Estimates, from a fitted model

compound | ML-estimated linear thermal expansion coefficient [ppm/K]
Al2CuO8Si2: 4.7
TmAs0.6P0.4O4: 5.8
C2MgSi: 6.4
NaF0.9I0.1: 36
cubic Fe2S12Si3Sr3 (Ia-3d, #230): 11
Bi2S6Te: 15
CsTaO3: 13
W0.6Ta0.4: 5.8
W0.96Ga0.04: 5.3
Ta0.93Re0.07: 6.7
ZnGeO3: 8
Ag2O4Pb: 11
Dy2O5Ti: 8.0
Cl3NNa6: 30
Na2F: 44
CHf2Te: 9
Co2O6TaY: 9
CsLaO8W2: 10
TeCl: 31
Cd0.97Mg0.03: 30
AlC4Hf6Si: 7.8
Co2O: 12
La0.99Ca0.01P: 11
Ca2CuI2S2: 19
cubic SiZn2 (Fm-3m, #225): 14
P63/mcm K2Zn2MoO6: 17
Na0.99Fe0.37Ni0.63O2: 12
Ba2Ta14.6W0.4O32: 8.0
TiIr2Si: 9
Cs2Fe2H16Ni4Zn: 22
YbErV2GeO10: 4.9
BaCa2N2: 13